Estimated by a model fitted to DFT

crystal  method  remark  W_sep [J/m²]
B1 MgO(100)/tetragonal PrOCl(001) interface  ML-predicted r2SCAN+rVV10  -  0.32
P63/mmc Re(10-10) on I4/mmm NbPd3(001)  ML-predicted r2SCAN+rVV10  -  5.46
C2/c Cu6Sn5(100) on F-43m GaAs(110)  ML-predicted r2SCAN+rVV10  this method failed a lab check: work of separation  1.09
orthorhombic BiTaO₄(010)/orthorhombic SnWO₄(010) interface  ML-predicted r2SCAN+rVV10  -  1.5
body-centered tetragonal Pa(101)/hexagonal ZnO(0001)A interface  ML-predicted r2SCAN+rVV10  this method failed a lab check: work of separation  4.5
cubic Pd₁₃Te₃(111)/body-centered cubic W(110) interface  ML-predicted r2SCAN+rVV10  -  4.45
Pnma NaMgF3(101) on Cmce Bi2TeO6(010)  ML-predicted r2SCAN+rVV10  -  1.35
R-3m Al4C3(0001) on Fm-3m BaF2(111)  ML-predicted r2SCAN+rVV10  -  0.62
cubic BaMoO₃(100)/NaCl-type InTe(100) interface  ML-predicted r2SCAN+rVV10  -  1.04
hexagonal Ti(10-10)/monoclinic AlNbO₄(001) interface  ML-predicted r2SCAN+rVV10  this method failed a lab check: work of separation  1.96
tetragonal TiAl₃(001)/orthorhombic SrSnO₃(010) interface  ML-predicted r2SCAN+rVV10  this method failed a lab check: work of separation  2.96
orthorhombic RuB₂(110)/cubic Si(110) interface  ML-predicted r2SCAN+rVV10  this method failed a lab check: work of separation  3.23
hexagonal TiB₂(10-12)/cubic ScNiSb(110) interface  ML-predicted r2SCAN+rVV10  this method failed a lab check: work of separation  2.72
Cmcm YSi(001) on Pm-3m YPd3(110)  ML-predicted r2SCAN+rVV10  -  3.42
Al(111) deposited on KCl(110) (rock salt structure)  ML-predicted r2SCAN+rVV10  this method failed a lab check: a work of adhesion's change between two substrates  0.37
trigonal CaZn₂As₂(0001)/cubic PbS(111) interface  ML-predicted r2SCAN+rVV10  -  0.64
tetragonal Mo₃B₂(100)/tetragonal ZnGa₂Te₄(100) interface  ML-predicted r2SCAN+rVV10  this method failed a lab check: work of separation  1.87
P6222 TaGe2(10-10) on P63/mmc Ti2GaC(0001)  ML-predicted r2SCAN+rVV10  -  4.04
Fm-3m Ir(100) on Pnma Ni2Si(101)  ML-predicted r2SCAN+rVV10  -  4.98
trigonal Co₂AlSi₂(0001)/tetragonal MnF₂(110) interface  ML-predicted r2SCAN+rVV10  this method failed a lab check: work of separation  0.78
cubic C(100)/tetragonal Cu₂HgSiTe₄(110) interface  ML-predicted r2SCAN+rVV10  -  1.58
P6/mmm BaAg5(11-21) on I4/mmm NbPd3(112)  ML-predicted r2SCAN+rVV10  -  2.49
Pm-3m MgPd(110) on P4/mmm FeNi(001)  ML-predicted r2SCAN+rVV10  -  2.8
Y(0001) deposited on KBr(110) (rock salt structure)  ML-predicted r2SCAN+rVV10  this method failed a lab check: a work of adhesion's change between two substrates  0.59